Estimated by a model fitted to DFT

## F-43m InSb(111)A on P63/mmc BN(0001)
ML-estimated r2SCAN+rVV10 results
work of separation: 0.32 J m-2

## rhombohedral PdCoO$_{2}$ (0001) deposited on rhombohedral CaPtF$_{6}$ (01$\bar{1}$2)
ML-estimated r2SCAN+rVV10 results
remark: this method failed a lab check: work of separation
work of separation: 1.42 J m-2

## Fm-3m HoAs(100) on Fm-3m LaSe(100)
ML-estimated r2SCAN+rVV10 results
work of separation: 0.95 J m-2

## Im-3m Li(110) on P213 RuGe(100)
ML-estimated r2SCAN+rVV10 results
remark: this method failed a lab check: work of separation
work of separation: 2.14 J m-2